ML-r2SCAN+rVV10 gives monolayer HfSe$_{2}$ supported on AuIn$_{2}$(111) a unrelaxed work of separation of 0.48 J/m².